Estimated by a model fitted to DFT

compound	theory	remark	separation work [J m-2]
P63/mmc Nb2AlC(0001) on Cmcm Fe3Al2Si4(001)	ML-estimated r²SCAN+rVV10	-	4.57
P63mc CdSe(0001)B on P-3c1 Mg4Ta2O9(0001)	ML-estimated r²SCAN+rVV10	-	0.74
HoRh(110) on top of FeSi(110)	ML-estimated r²SCAN+rVV10	this method failed a lab check: work of separation	3.28
TaSe3(10-2) on top of tetragonal ZrO2(100)	ML-estimated r²SCAN+rVV10	this method failed a lab check: work of separation	0.58
Fm-3m ScB12(110) on Pca21 ZrO2(100)	ML-estimated r²SCAN+rVV10	this method failed a lab check: work of separation	2.56
SrRuO3(010) on top of Hf3AlN(001)	ML-estimated r²SCAN+rVV10	-	4.91
Pt3Si(110) on top of LiPd(10-11)	ML-estimated r²SCAN+rVV10	-	3.02
YGa2(10-11) on top of Er(0001)	ML-estimated r²SCAN+rVV10	-	2.52
LaPt2(111) on top of Al(111)	ML-estimated r²SCAN+rVV10	-	2.94
TmTl(110) on top of Ti3B4(001)	ML-estimated r²SCAN+rVV10	-	2.47
Pd4S(100) on top of GaAs(110)	ML-estimated r²SCAN+rVV10	this method failed a lab check: work of separation	2.05
Im-3m Na(110) on P63/mmc Mo2GaC(10-12)	ML-estimated r²SCAN+rVV10	-	1.38
I4/m Ti4O5(001) on I-42m V3S(100)	ML-estimated r²SCAN+rVV10	-	2.75
TaSi2(0001) on top of Rb2O(111)	ML-estimated r²SCAN+rVV10	this method failed a lab check: work of separation	0.6
Sr3V2O8(0001) on top of ScPO4(110)	ML-estimated r²SCAN+rVV10	-	1.13
HfB2(11-20) on top of Cu6Sn5(001)	ML-estimated r²SCAN+rVV10	-	3.39